Estimated by a model fitted to DFT

## ZrO2, N(i) in charge state +5, monoclinic
ML-r2SCAN results
migration barrier: 1.61 eV

## Al2O3 (space group C2/m), interstitially diffusing Cu carrying total charge +2, θ-phase
ML-predicted HSE06 results
kinetic barrier to long-range diffusion: 0.32 eV

## Y2O3 (space group Ia-3), B_i(+3), bixbyite
ML-predicted r2SCAN results
migration energy: 2.04 eV

## bixbyite In2O3, vacancy-assisted Ga on In sites (with V_In) with charge -3
ML-estimated r2SCAN results
energy barrier for diffusion (excluding formation): 2.2 eV

## Ga2O3, Zn interstitial with charge 0, β-phase
ML-estimated r2SCAN results
kinetic barrier to long-range diffusion: 0.46 eV

## CdTe (space group F-43m), vacancy-mediated Ge diffusion, zinc-blende, on Cd's site, paired with a vacancy of Cd, charge 0
ML-predicted r2SCAN results
kinetic barrier to long-range diffusion: 1.74 eV

## GaAs (space group F-43m), Y migration by the interstitial mechanism, zinc-blende, charge +3
ML-predicted r2SCAN results
energy barrier for diffusion (excluding formation): 1.59 eV

## YOF (space group R-3m), Ti in interstitial configuration [+1], rhombohedral
estimated r2SCAN results
diffusion barrier: 1.9 eV

## ZnTe, Zr_int(+2), zinc-blende
surrogate HSE06 results
migration barrier: 1.32 eV

## CaF2 (space group Fm-3m), Se on interstitial sites in charge state 0, fluorite-type
ML-predicted HSE06 results
migration barrier: 0.7 eV

## AlAs (space group F-43m), Ca interstitial with charge +2, zinc-blende
ML-predicted r2SCAN results
migration energy: 1.56 eV

## rutile GeO2, diffusing As interstitials [-1]
surrogate r2SCAN results
long-range migration barrier: 0.94 eV

## GaN (space group P63mc), migration of interstitial Ag, wurtzite, charge +2
ML-HSE06 results
activation energy for migration: 0.95 eV

## cubic Ge (space group Fd3̄m), vanadium–vacancy pair moving on the Ge sublattice, diamond-cubic, charge state -1
ML-predicted DFT-r2SCAN results
migration barrier: 1.44 eV

## 3C-SiC, vacancy-mediated K_C (V_C partner) carrying total charge +1
ML-predicted r2SCAN results
migration barrier: 5.49 eV

## SrTiO3 (space group I4/mcm), Te atom at an interstitial site, q = -2, tetragonal
ML-estimated r2SCAN results
migration barrier: 1.4 eV

## SiO2, Pt_int [+1], α-quartz
surrogate HSE06 results
diffusion barrier: 0.57 eV

## bixbyite Sc2O3, interstitially diffusing Co [0]
ML-predicted r2SCAN results
diffusion barrier: 0.79 eV

## fluorite-type NiSi2, vacancy-mediated Ag_Ni (V_Ni partner)
estimated r2SCAN results
diffusion barrier: 3.39 eV

## W, W-site S with an adjacent W vacancy, bcc
ML-predicted r2SCAN results
diffusion barrier: 1.93 eV

## InGaAs2, Sn(i) with charge +1, ordered zinc-blende
ML-r2SCAN results
activation energy for migration: 0.79 eV

## AlN, Br atom at an interstitial site [+3], wurtzite
ML-estimated HSE06 results
hopping barrier for long-range diffusion: 2.08 eV

## InP, vacancy-assisted I on P sites (with V_P) [-1], zinc-blende
ML-predicted r2SCAN results
rate-limiting migration barrier: 2.57 eV

## BeO, 0 state of Zr_Be with a neighbouring V_Be, wurtzite
ML-r2SCAN results
energy barrier for diffusion (excluding formation): 2.49 eV

## Cu2O, Pd interstitial with charge 0, cuprite
estimated HSE06 results
long-range migration barrier: 0.62 eV

## rock-salt MgO, -2 state of vacancy-mediated Fe_Mg (V_Mg partner)
estimated r2SCAN results
migration barrier: 2 eV

## SnO2 (space group P42/mnm), Cr interstitial in the +1 charge state, rutile
ML-predicted r2SCAN results
rate-limiting migration barrier: 0.38 eV

## Au, vacancy-assisted Sn on Au sites (with V_Au), fcc
ML-estimated r2SCAN results
long-range migration barrier: 0.68 eV

## ZrSiO4 (space group I41/amd), Zn atom at an interstitial site carrying total charge 0, zircon-type
estimated r2SCAN results
hopping barrier for long-range diffusion: 0.33 eV

## zinc-blende ZnSe, Br(i) carrying total charge +1
surrogate r2SCAN results
rate-limiting migration barrier: 0.68 eV

## zinc-blende GaP, Te_P–V_P complex [+2]
ML-estimated r2SCAN results
migration barrier: 2.88 eV

## SnO, Mn on interstitial sites with charge +1, tetragonal
estimated r2SCAN results
long-range migration barrier: 0.55 eV